# Machine-learning estimates for possibly hypothetical materials (not calculations)

[ML-r2SCAN+rVV10 with HSE06 band edges] Fm-3m Ag(110) on Pnma SnSe(100) (remark: this method failed a lab check): p-type SBH = 0.74 eV
[ML-DFT-r2SCAN] Ca2YIn3 intermetallic [P4/mmm, no. 123]: ω_p,min = 4.17 eV
[ML-DFT-r2SCAN] TiCo3Ir2Ru2 intermetallic [P-4m2, no. 115]: imaginary part of the interband dielectric function at 1.5 eV = 49.1
[ML-DFT-r2SCAN] Y6Ta2Zn4Cu9Pd9 [I-42d, no. 122]: imaginary part of the interband dielectric function at 3 eV = 11.0